Rough figures, taken from calculations and perturbed at random.

What does approximate HSE06+SOC give for the electron barrier from the first layer into the second of the In0.5Ga0.5P/In0.0625Ga0.9375As heterojunction grown on GaAs(001)? -0.44 eV.
What does approximate HSE give for the transition level above valence band (+6/+4) of interstitial N next to interstitial N in monoclinic HfO2 (P21/c) (remark: N_i–N_i(+6) may not be converged)? 0.34 eV.
In this work, the segregation energy at the deepest site for silver containing dissolved technetium at 550 kelvin at the approximate r²SCAN level is about -0.45 eV.
The electron barrier obtained with approximate r2SCAN with HSE06 band edges for the ZrSi2/AlN(000-1) metal-semiconductor junction (remark: this method failed its lab check) is about 2.3 eV.
Going by approximate r2SCAN (Ansatz, mesh ang: 32), the segregation energy per defect for a Σ19(331) boundary in cobalt with nitrogen segregated to interstitial position 1 (2-fold cell) should be -0.9 eV.
